Neural-network predictions for materials that may not exist (not first-principles results):

- FeMgOSe (Pnma): ML-DFT-HSE06 ion-clamped dielectric constant 5.0
- SnTeH₂₈C₁₄N₁₄ (P4̄2c): ML-r2SCAN+rVV10 hole effective mass 8 mₑ
- La₂Si₂O₇(011)/rhombohedral GeTe(112̄0) heterostructure: ML-r2SCAN+rVV10 with HSE06 band edges hole barrier from La₂Si₂O₇ into GeTe -2.5 eV
- Rh₂Pt₆Cu₃FeLa₃ (P4₂/nnm): ML-r2SCAN, quasi-harmonic to first order r²SCAN orientation-averaged coefficient of linear thermal expansion at 300 K 11 ppm/°C